# Surrogate-model predictions for possibly hypothetical materials

* rhombohedral CdO6PbRh2 (R3, #146): ML-r2SCAN+U shifted to the HSE06 gap refractive index at 589 nm (across c) 3.8
* orthorhombic AlO4V (Pnc2, #30), interstitial vanadium: ML-DD-RSH-CAM (remark: further charges may be stable) transition level below conduction band (+1/0) 1.1 eV
* triclinic AsBr2Re4S8 (P-1, #2): ML-r2SCAN+rVV10 distance to the next conduction band 0.2 eV
* triclinic Cl4Ge12H18N4Zn (P-1, #2): ML-r2SCAN+rVV10 shifted to the HSE06 gap refractive index at long wavelengths 2.1